Estimates for ideal, clean interfaces

compound & functional & remark & result \\
\hline
Ti3B4(001) on top of YGe(111) & ML-r2SCAN+rVV10 & - & work per unit area to separate the interface into two free surfaces 2.2 J m⁻² \\
Fm-3m Fe3Al(111) on P63/mmc GaS(0001) & ML-r2SCAN+rVV10 & this method failed a lab check: work of separation & work per unit area to separate the interface into two free surfaces 1.03 J m⁻² \\
Nb3Pt(110) on top of Ti2GaN(0001) & ML-r2SCAN+rVV10 & - & work per unit area to separate the interface into two free surfaces 4.93 J m⁻² \\
ZrGe(001) on top of Au(111) & ML-r2SCAN+rVV10 & - & work per unit area to separate the interface into two free surfaces 2.26 J m⁻² \\
CoGe(110) on top of TmTl(110) & ML-r2SCAN+rVV10 & - & work per unit area to separate the interface into two free surfaces 2.66 J m⁻² \\
I-42d CuGaS2(101) on Fm-3m Na2O(110) & ML-r2SCAN+rVV10 & - & work per unit area to separate the interface into two free surfaces 0.93 J m⁻² \\
Ti2C(100) on top of cubic GaN(100) & ML-r2SCAN+rVV10 & this method failed a lab check: work of separation & work per unit area to separate the interface into two free surfaces 4.44 J m⁻² \\
Ba3SnO(111) on top of CdCl2(0001) & ML-r2SCAN+rVV10 & this method failed a lab check: work of separation & work per unit area to separate the interface into two free surfaces 1.16 J m⁻² \\
P63/mmc Ta3AlC2(0001) on R-3m KNdTe2(0001) & ML-r2SCAN+rVV10 & this method failed a lab check: work of separation & work per unit area to separate the interface into two free surfaces 0.46 J m⁻² \\
TaN(11-20) (P-62m) on top of HfH2(101) & ML-r2SCAN+rVV10 & - & work per unit area to separate the interface into two free surfaces 3.11 J m⁻² \\
NiAl(110)/Ti-terminated Ti2GaC(0001) stack & ML-r2SCAN+rVV10 & this method has passed no lab check, and failed one on pairs that react & reversible work per unit area to separate the interface into two free surfaces 4.21 J m⁻² \\
P6/mmm YGa2(10-11) on I4/mcm TlInSe2(110) & ML-r2SCAN+rVV10 & this method failed a lab check: work of separation & work per unit area to separate the interface into two free surfaces 1.25 J m⁻² \\